Estimates for ideal, clean interfaces

cubic LaPb3(100) grown on tetragonal barium tritelluride (001); surrogate r2SCAN+rVV10 (remark: this method failed a lab check: work of separation); ideal work of separation 1.24 J/m²
B2 HoHg(110) grown on bcc cesium(100); surrogate r2SCAN+rVV10; ideal work of separation 0.65 J/m²
cubic LaRh2(110) grown on face-centered cubic silver(111); surrogate r2SCAN+rVV10; ideal work of separation 2.35 J/m²
monoclinic Pt3Si(10-1) grown on orthorhombic Pd3B(001); surrogate r2SCAN+rVV10; ideal work of separation 3.62 J/m²
cubic scandium trialuminide (100) grown on hexagonal yttrium disilicide (10-11); surrogate r2SCAN+rVV10; ideal work of separation 1.76 J/m²
P4/mmm NbIr(100) on P63mc Ru7B3(10-10); surrogate r2SCAN+rVV10; ideal work of separation 5.56 J/m²
cubic TiPtSn(100) grown on orthorhombic PtGeSe(010); surrogate r2SCAN+rVV10; ideal work of separation 2.1 J/m²
orthorhombic Nb3B4(001) grown on orthorhombic calcium titanate (100); surrogate r2SCAN+rVV10 (remark: this method failed a lab check: work of separation); ideal work of separation 2.55 J/m²
Fd-3m YNi2(100) on F-43m AlP(110); surrogate r2SCAN+rVV10 (remark: this method failed a lab check: work of separation); ideal work of separation 2.43 J/m²
tetragonal NbRu(110) grown on orthorhombic strontium stannate (010); surrogate r2SCAN+rVV10 (remark: this method failed a lab check: work of separation); ideal work of separation 3.34 J/m²
rhombohedral iridium trifluoride (01-12) grown on tetragonal barium tungstate (101); surrogate r2SCAN+rVV10; ideal work of separation 0.45 J/m²
I4/mmm NbPd3(112) on Cmcm Hf3AlN(001); surrogate r2SCAN+rVV10; ideal work of separation 3.82 J/m²
titanium disilicide (111) (Fddd) grown on hexagonal vanadium diboride (10-12); surrogate r2SCAN+rVV10; ideal work of separation 3.42 J/m²
cubic rubidium chloride (100) grown on trigonal SrMg2Sb2(10-11); surrogate r2SCAN+rVV10; ideal work of separation 0.42 J/m²
I41/a CaZnF4(101) on P42/nmc ZrO2(001); surrogate r2SCAN+rVV10; ideal work of separation 1.33 J/m²
cubic PtSn2(111) grown on cubic aluminum antimonide (111)A; surrogate r2SCAN+rVV10 (remark: this method failed a lab check: work of separation); ideal work of separation 1.08 J/m²
I41md NbAs(101) on P42/mnm CrO2(100); surrogate r2SCAN+rVV10; ideal work of separation 1.85 J/m²
413 MAX phase AlTi4N3(0001) grown on orthorhombic perovskite gadolinium orthogallate (110); surrogate r2SCAN+rVV10 (remark: this method failed a lab check: work of separation); ideal work of separation 2.91 J/m²
hexagonal beryllium(0001) grown on rhombohedral barium hexafluorogermanate (10-10); surrogate r2SCAN+rVV10 (remark: this method failed a lab check: work of separation); ideal work of separation 0.42 J/m²
C2/m NbAs2(001) on P2/c InNbO4(010); surrogate r2SCAN+rVV10 (remark: this method failed a lab check: work of separation); ideal work of separation 2 J/m²
cubic lanthanum(111) grown on cubic zinc sulfide (111)A; surrogate r2SCAN+rVV10 (remark: this method failed a lab check: work of separation); ideal work of separation 1.91 J/m²
sulvanite-type copper tantalum telluride (110) grown on rhombohedral aluminum fluoride (01-12); surrogate r2SCAN+rVV10; ideal work of separation 0.36 J/m²
anti-K2NiF4-type Ca4Bi2O(001) grown on tetragonal barium ditelluride (112); surrogate r2SCAN+rVV10; ideal work of separation 0.48 J/m²
I4/mmm MoSi2(110) on Fm-3m Al(110); surrogate r2SCAN+rVV10; ideal work of separation 2.44 J/m²
cubic germanium telluride (100) grown on tetragonal Ca4Sb2O(001); surrogate r2SCAN+rVV10; ideal work of separation 0.69 J/m²
hexagonal magnesium(0001) grown on hexagonal SrAs(10-10); surrogate r2SCAN+rVV10 (remark: this method failed a lab check: work of separation); ideal work of separation 1.08 J/m²
α-Ti3SiC2(0001) grown on tetragonal barium molybdate (101); surrogate r2SCAN+rVV10 (remark: this method failed a lab check: work of separation); ideal work of separation 2.02 J/m²
D03 LaMg3(111) grown on hexagonal hafnium(10-10); surrogate r2SCAN+rVV10; ideal work of separation 2.43 J/m²
orthorhombic palladium monogermanide (101) grown on hexagonal lanthanum fluoride selenide (10-12); surrogate r2SCAN+rVV10 (remark: this method failed a lab check: work of separation); ideal work of separation 1.17 J/m²
hexagonal tantalum disilicide (0001) grown on NaCl-type holmium nitride (100); surrogate r2SCAN+rVV10 (remark: this method failed a lab check: work of separation); ideal work of separation 2.13 J/m²
H-phase Ti2AlN(0001) grown on trigonal CaO2H2(0001); surrogate r2SCAN+rVV10 (remark: this method failed a lab check: work of separation); ideal work of separation 0.51 J/m²
L12 TmIn3(110) grown on orthorhombic calcium bromide (110); surrogate r2SCAN+rVV10 (remark: this method failed a lab check: work of separation); ideal work of separation 0.58 J/m²